hexagonal Ag2CO3 (silver carbonate) [P63/mmc] / ML-r2SCAN / estimated direct band gap deformation potential ∂Eg,dir/∂ln V -1.3 eV